{"formula": "R-3m Sb2Te3(0001) on P-3m1 SrMg2N2(0001)", "xc": "ML-r²SCAN+rVV10 with HSE06 band edges", "valence band discontinuity ΔEv (positive if higher in Sb2Te3) [eV]": 0.0}
{"formula": "Cr", "sg": "Fm-3m, No. 225", "case": "dilute limit of Ta doping", "xc": "ML-r²SCAN", "heat of solution ΔH_sol from the pure element [eV]": 0.6}
{"formula": "YB3O6", "sg": "Ibam, No. 72", "xc": "ML-r²SCAN", "me* [m_0]": 1.1}
{"formula": "interface of In0.125Ga0.875As0.1875Sb0.8125 with Hg0.375Cd0.375Mg0.25S0.625Se0.375 on GaSb(001)", "xc": "ML-HSE06 + spin-orbit coupling", "remark": "this method failed a lab check", "valence band discontinuity ΔEv (positive if higher in In0.125Ga0.875As0.1875Sb0.8125) [eV]": 1.4}
{"formula": "amorphous Si0.81B0.19O1.05N0.57", "xc": "ML-r²SCAN+rVV10", "remark": "a learned potential made the glass", "density [g/cm³]": 2.4}
{"formula": "Zn3BeO4", "sg": "Pmn2_1, No. 31", "case": "O-site F (F_O)", "xc": "ML-HSE", "remark": "further charges may be stable", "transition level ε(+1/0) measured from the VBM [eV]": 3.5}
{"formula": "a-SiO2/a-HfO2 interface with C–Lu oxide interlayer (cation ratio 75:25)", "xc": "ML-r²SCAN", "remark": "a learned potential made the glass; this method failed a lab check; the HfO2 is largely crystalline", "Vth change [V]": -0.46}
{"formula": "V5Mn4Ga", "sg": "P4/mmm, No. 123", "xc": "ML-r²SCAN", "bulk modulus B0 [GPa]": 96}